Estimates for ideal, clean interfaces

{"compound": "R-3m RbPrSe2(0001) on Pbcn AlTaO4(001)", "method": "surrogate r²SCAN+rVV10", "work of separation (WoS) [J m-2]": 0.39}
{"compound": "tetragonal SnF₄(001) grown on cubic PtP₂(100)", "method": "surrogate r²SCAN+rVV10", "work of separation (WoS) [J m-2]": 0.67}
{"compound": "orthorhombic SrSn(010) grown on hexagonal NbAu₂(11-20)", "method": "surrogate r²SCAN+rVV10", "work of separation (WoS) [J m-2]": 1.78}
{"compound": "Fd-3m ZrMo2(111) on Fm-3m Cu(111)", "method": "surrogate r²SCAN+rVV10", "work of separation (WoS) [J m-2]": 3.99}
{"compound": "Al(111)/Mo₂N(100)", "method": "surrogate r²SCAN+rVV10", "remark": "this method has passed no lab check, and failed one on pairs that react", "interfacial cleavage energy [J m-2]": 2.84}
{"compound": "P63mc ZnO(10-10) on Cmcm InBr(010)", "method": "surrogate r²SCAN+rVV10", "work of separation (WoS) [J m-2]": 0.74}
{"compound": "cubic SrHg(110) grown on γ-KNO₃(11-20)", "method": "surrogate r²SCAN+rVV10", "remark": "this method failed a lab check: work of separation", "work of separation (WoS) [J m-2]": 0.72}
{"compound": "face-centered cubic Pt(100) grown on orthorhombic In₄Te₃(010)", "method": "surrogate r²SCAN+rVV10", "remark": "this method failed a lab check: work of separation", "work of separation (WoS) [J m-2]": 2.01}
{"compound": "cubic PrH₂(110) grown on CrB-type TaB(001)", "method": "surrogate r²SCAN+rVV10", "work of separation (WoS) [J m-2]": 2.35}
{"compound": "B35 CoSn(0001) grown on rhombohedral Sb(0001)", "method": "surrogate r²SCAN+rVV10", "work of separation (WoS) [J m-2]": 1.28}
{"compound": "P4/mmm CuAu(110) on Pm-3m YMg(110)", "method": "surrogate r²SCAN+rVV10", "work of separation (WoS) [J m-2]": 2.98}
{"compound": "Ca(001)/Sc-terminated ScB₂(11−21)", "method": "surrogate r²SCAN+rVV10", "remark": "this method has passed no lab check, and failed one on pairs that react", "interfacial cleavage energy [J m-2]": 1.33}
{"compound": "cubic LaMg₂(100) grown on B2 NdZn(111)", "method": "surrogate r²SCAN+rVV10", "work of separation (WoS) [J m-2]": 2.09}
{"compound": "Cu(001) on KCl(110) (rock salt structure)", "method": "surrogate r²SCAN+rVV10", "remark": "this method failed a lab check: a work of adhesion's change between two substrates", "interfacial cleavage energy [J m-2]": 0.54}
{"compound": "cubic YB₁₂(100) grown on hexagonal Nb₂GaC(0001)", "method": "surrogate r²SCAN+rVV10", "work of separation (WoS) [J m-2]": 5.04}
{"compound": "monoclinic Ir₄Si₅(100) grown on rhombohedral BaTiO₃(11-20)", "method": "surrogate r²SCAN+rVV10", "remark": "this method failed a lab check: work of separation", "work of separation (WoS) [J m-2]": 0.99}
{"compound": "cubic HfW₂(110) grown on monoclinic InTaO₄(010)", "method": "surrogate r²SCAN+rVV10", "remark": "this method failed a lab check: work of separation", "work of separation (WoS) [J m-2]": 2.77}
{"compound": "Pbam Pb3O4(110) on I41/amd YVO4(100)", "method": "surrogate r²SCAN+rVV10", "work of separation (WoS) [J m-2]": 0.62}
{"compound": "Im-3m V(110) on P-62m SrP(10-10)", "method": "surrogate r²SCAN+rVV10", "remark": "this method failed a lab check: work of separation", "work of separation (WoS) [J m-2]": 2.58}
{"compound": "NaCl-type ThP(100) grown on orthorhombic LiC(011)", "method": "surrogate r²SCAN+rVV10", "remark": "this method failed a lab check: work of separation", "work of separation (WoS) [J m-2]": 0.87}
{"compound": "cubic Nb₃Ge(111) grown on cubic La(111)", "method": "surrogate r²SCAN+rVV10", "work of separation (WoS) [J m-2]": 2.83}
{"compound": "NaCl-type InTe(111) grown on rhombohedral Sb₂Te₂Se(0001)", "method": "surrogate r²SCAN+rVV10", "remark": "this method failed a lab check: work of separation", "work of separation (WoS) [J m-2]": 0.44}
{"compound": "Fe2P-type Pd₂Si(10-10) grown on cotunnite-type BaH₂(011)", "method": "surrogate r²SCAN+rVV10", "remark": "this method failed a lab check: work of separation", "work of separation (WoS) [J m-2]": 1.62}
{"compound": "Co(0001)/Ta-terminated Ta₂B(001)", "method": "surrogate r²SCAN+rVV10", "remark": "this method has passed no lab check, and failed one on pairs that react", "interfacial cleavage energy [J m-2]": 5.13}
{"compound": "hexagonal Co(10-10) grown on cubic RuAl(110)", "method": "surrogate r²SCAN+rVV10", "work of separation (WoS) [J m-2]": 4.2}
{"compound": "monoclinic HfZrO₄(001) [ferroelectric hafnia (100)] grown on cubic ZrO₂(110)", "method": "surrogate r²SCAN+rVV10", "work of separation (WoS) [J m-2]": 1.98}
{"compound": "hexagonal Pd₂Ge(11-21) grown on trigonal BaSb₂O₆(10-11)", "method": "surrogate r²SCAN+rVV10", "remark": "this method failed a lab check: work of separation", "work of separation (WoS) [J m-2]": 1.17}
{"compound": "Fm-3m LaBi(100) on R-3 BaSnF6(11-20)", "method": "surrogate r²SCAN+rVV10", "remark": "this method failed a lab check: work of separation", "work of separation (WoS) [J m-2]": 0.64}
{"compound": "tetragonal Ba₂Nb₅O₉(001) grown on orthorhombic Cu₃Sn(001)", "method": "surrogate r²SCAN+rVV10", "work of separation (WoS) [J m-2]": 1.26}
{"compound": "Pt₃Sn(111)/SrMoO₄(001)", "method": "surrogate r²SCAN+rVV10", "remark": "this method failed a lab check: a work of adhesion's change between two substrates", "interfacial cleavage energy [J m-2]": 0.7}
{"compound": "body-centered cubic Li(100) grown on tetragonal MgF₂(100)", "method": "surrogate r²SCAN+rVV10", "remark": "this method failed a lab check: work of separation", "work of separation (WoS) [J m-2]": 0.58}
{"compound": "monoclinic CoGe(001) grown on B1 LiF(100)", "method": "surrogate r²SCAN+rVV10", "remark": "this method failed a lab check: work of separation", "work of separation (WoS) [J m-2]": 0.8}